Approximate values from a learned model for materials that may not exist:

[ML-r2SCAN with HSE06 band edges] Mo3Ga on SiGe(001) (remark: this method failed a lab check): electron barrier = 0.63 eV
[ML-HSE06] Fe2Ge2O7 (C2/m), neutral O-site vacancy, O-rich: formation energy = 2.84 eV
[ML-r2SCAN] Ca2Cu2MoPd11 (Pm): bulk modulus = 139 GPa
[ML-r2SCAN+rVV10] Zr2In2Si3Te (Pmmm): estimated band gap = 0.00 eV
[ML-HSE06+D3] YbSbP (I212121): estimated band gap = 0.00 eV
[ML-r2SCAN] KTh4O4N3H2 (P21/c): shear modulus = 35.8 GPa
[ML-r2SCAN with hybrid band edges] film of amorphous Ti0.7Al0.3O1.85 on Si (remark: a learned potential made the glass; this method failed a lab check): electron barrier = 0.25 eV
[ML-HSE06+SOC] InxGa1−xAs (x = 0.6875)/AlxGa1−xAs (x = 0.0625) interface (substrate: In0.3125Al0.6875P(110)) (remark: this method failed a lab check): hole barrier from the first layer into the second = 0.36 eV